None of the values below was calculated or measured; each is a machine-learned estimate of what the named method would yield. Some random noise has been added.

We report the surrogate r2SCAN meta-GGA segregation energy (negative when the best interface site is more stable than a site inside the semiconductor) for the Ni₂Ge/Si(110) heterointerface hosting interstitial iron (remark: an idealized interface) as about -2.14 eV.
We consider one zirconium atom in an interstitial position in the interfacial region of NbNi₃/Si(100) (remark: an idealized interface), for which the surrogate r2SCAN meta-GGA interfacial dopant segregation energy is about -2.8 eV.
Checked the surrogate HSE06 hybrid DFT total binding energy (neutral cluster relative to all its separate neutral parts, positive if bound) for a vacancy decorated with four As on adjacent substitutional sites in germanium and got 6.2 eV.
Question: For the Au–H complex (Au_i–H_Si) in zinc-blende Si0.5Ge0.5 (ordered mixed crystal), what is the binding energy (positive if they attract) (between neutral defects) in surrogate HSE06 hybrid DFT? Answer: 3.4 eV.
For the Ag(111)/Sr₂TiO₄(001) interface with 13.3 sulfur atoms per square nanometre (remark: this method failed a lab check: a work of adhesion's change between two substrates), we find the surrogate r2SCAN+rVV10 relaxed adhesion energy (work per area to split the interface, minimized over which surface keeps the impurity) to be about 0.90 J/m^2.
Surrogate HSE06 hybrid DFT puts the interstitial-to-cluster binding energy for a complex of one vacancy and four Be on adjoining lattice sites in Ge with one manganese atom in an interstitial position attached (remark: all defects neutral) at 2.1 eV.
The surrogate r2SCAN meta-GGA number for the segregation energy (energy change on moving the dopant from inside the semiconductor to its most stable interface site) of the Ti₃Sb (relaxed from COD 1531827)/Si(100) heterointerface hosting tellurium occupying one Si site (remark: an idealized interface) is about -2.1 eV.
Within the surrogate HSE06 hybrid DFT approximation, the complex binding energy (positive means attraction) for neutral pair from neutral constituents for interstitial boron adjacent to a substitutional indium impurity at the silicon site (Bᵢ–In_Si) in zinc-blende Si₀.₅Ge₀.₅ (alloy with ordered site occupancy) takes the value 1.0 eV.
Going by surrogate r2SCAN meta-GGA, the segregation energy (dopant energy at the best interface site minus that inside the semiconductor) for a single titanium interstitial at the buried interface of Zr (hcp)-covered Si(111) (remark: an idealized interface) should be about -2.7 eV.
The predicted binding energy (positive if they attract) (between neutral defects) for the In_Ge-Sr_Ge associate in α-germanium, using surrogate HSE06 hybrid DFT, is 0.6 eV.
We report the surrogate r2SCAN+rVV10 relaxed adhesion energy (work per area to split the interface, minimized over which surface keeps the impurity) for an interface holding 4.3 atoms/nm² of nitrogen between Tl(0001) and LiTaO₃(10-10) (remark: this method failed a lab check: a work of adhesion's change between two substrates) as 0.4 J/m^2.
We report the surrogate HSE06 hybrid DFT E_bind (energy cost of separating the pair) for neutral pair from neutral constituents for Ag on B's site next to Se on N's site in BN (F-43m) as about 3.10 eV.
